Estimated by a model fitted to DFT

The C_Ga-Zn_Ga complex in beta-Ga2O3 (C2/m) was studied in estimated HSE06, where its binding energy evaluated at the host's own trapped hole's level equals 0.45 eV. Substitutional S on the Te sublattice diffusing with a Te vacancy [0] in CdTe (F-43m) (zinc-blende) was studied in ML-predicted r2SCAN, where its hopping barrier for long-range diffusion equals 1.59 eV.